Estimates for ideal, clean interfaces

Calculations on rhombohedral Ni₃Se₂ (011̄2)/cubic MgPd (110) with ML-estimated r²SCAN+rVV10 yield a work of separation (WoS) of 1.2 J m-2.